Surrogate-model predictions

Q: What does ML-estimated r²SCAN+rVV10 give for F-43m GaAs(111)B on F-43m AlAs(111)A?
A: The work of separation is 2.44 J/m².